Learned estimates of DFT results for real and hypothetical materials

| Crystal | Theory | Remark | Work of interfacial separation [J m-2] |
|---|---|---|---|
| Tb₂O₃(0001) [P-3m1]/Sb₂AsS₂(20-1) [C2/m] interface | ML-r²SCAN+rVV10 | this method failed a lab check | 0.41 |
| Y₃Al₅O₁₂(110) [Ia-3d]/Nb₅Si₃(100) [I4/mcm] interface | ML-r²SCAN+rVV10 | this method failed a lab check | 2.66 |
| SiO₂(01-11) [P3₂21]/CaO₂(001) [I4/mmm] interface, coincidence cell 2 | ML-r²SCAN+rVV10 | this method failed a lab check | 1.27 |
| SrS₂(001) [I4/mcm]/Ba₃TiS₅(001) [I4/mcm] interface | ML-r²SCAN+rVV10 | this method failed a lab check | 1.23 |
| LaGa₂(10-11) [P6/mmm]/NbN(100) [Fm-3m] interface | ML-r²SCAN+rVV10 | this method failed a lab check | 1.57 |
| MoGe₂(001) [Pnma]/Ta₂Si(101) [I4/mcm] interface | ML-r²SCAN+rVV10 | this method failed a lab check | 3.95 |
| CaCl₂(010) [Pnnm]/Cu₂ZnSnSe₄(001) [I-4] interface, coincidence cell 2 | ML-r²SCAN+rVV10 | this method failed a lab check | 0.42 |
| Fm-3m AgCl(100) on R-3m B13C2(0001) | ML-r²SCAN+rVV10 | this method failed a lab check | 1.87 |
| RbDyO₂(0001) [R-3m]/BaSnO₃(110) [Pm-3m] interface | ML-r²SCAN+rVV10 | this method failed a lab check | 0.51 |
| I-42d CuBS2(110) on I4/m Ti5Se4(110) | ML-r²SCAN+rVV10 | this method failed a lab check | 0.63 |
| Bi₂Al₄O₉(010) [Pbam]/Bi₂Te₃(0001) [R-3m] interface | ML-r²SCAN+rVV10 | this method failed a lab check | 0.17 |
| F-43m GaSb(110) on R-3 MgTiO3(0001) | ML-r²SCAN+rVV10 | this method failed a lab check | 0.32 |
| I41md NbP(101) on P63/mmc Nb4AlC3(0001) | ML-r²SCAN+rVV10 | this method failed a lab check | 4.24 |
| Ti(10-11) [P6₃/mmc]/Sm₂O₂Te(102) [I4/mmm] interface, coincidence cell 3 | ML-r²SCAN+rVV10 | this method failed a lab check | 1.86 |
| Fd-3m LaRu2(110) on R-3m KLaO2(10-14) | ML-r²SCAN+rVV10 | this method failed a lab check | 1.40 |
| Ru₄Si₃(001) [Pnma]/InAs(110) [F-43m] interface | ML-r²SCAN+rVV10 | this method failed a lab check | 1.98 |
| Cr(111) [Im-3m]/CaF₂(111) [Fm-3m] interface | ML-r²SCAN+rVV10 | this method failed a lab check | 0.73 |
| R-3c CaCO3(10-14) on R-3c Al2O3(0001) | ML-r²SCAN+rVV10 | this method failed a lab check | 1.49 |
| NbSe₂(0001) [P6₃/mmc]/ZnS(0001)A [P6₃mc] [4H polytype] interface | ML-r²SCAN+rVV10 | this method failed a lab check | 0.35 |
| In(101) [I4/mmm]/ZrSi₂(010) [Cmcm] interface | ML-r²SCAN+rVV10 | this method failed a lab check | 2.05 |
| Sc₂C(0001) [P-3m1]/SrTiO₃(100) [Pm-3m] interface | ML-r²SCAN+rVV10 | this method failed a lab check | 2.99 |
| Sc₂O₃(100) [Ia-3]/Cu₂CdSiSe₄(010) [Pmn2₁] interface | ML-r²SCAN+rVV10 | this method failed a lab check | 0.84 |
| Fm-3m ScS(100) on P-4m2 Si3Ge(112) [diamond structure (110)] | ML-r²SCAN+rVV10 | this method failed a lab check | 1.51 |
| R-3 CaSnO3(0001) on P6/mmm ZrB2(10-11) | ML-r²SCAN+rVV10 | this method failed a lab check | 1.09 |
| Al₂O₃(100) [C2/m]/MgB₄(001) [Pnma] interface | ML-r²SCAN+rVV10 | this method failed a lab check | 1.03 |
| TaB₂(10-11) [P6/mmm]/CuInSe₂(101) [I-42d] interface, coincidence cell 2 | ML-r²SCAN+rVV10 | this method failed a lab check | 1.05 |
| HfIr₃(100) [Pm-3m]/Cu₂HgGeS₄(001) [I-42m] interface | ML-r²SCAN+rVV10 | this method failed a lab check | 2.75 |
| VRh₃(110) [Pm-3m]/SrGd₂O₄(001) [Pnma] interface | ML-r²SCAN+rVV10 | this method failed a lab check | 2.02 |
| Pnma Ca3AsN(100) on P3221 SiO2(01-11) | ML-r²SCAN+rVV10 | this method failed a lab check | 2.32 |
| P-3m1 Ag2F(01-11) on I4/mmm Pa(110) | ML-r²SCAN+rVV10 | this method failed a lab check | 3.08 |
| TaN(10-10) [P-6m2]/LaZn₅(11-21) [P6/mmm] interface | ML-r²SCAN+rVV10 | this method failed a lab check | 1.90 |
| Pt₂Si(100) [I4/mmm]/CuInSe₂(101) [I-42d] interface | ML-r²SCAN+rVV10 | this method failed a lab check | 1.28 |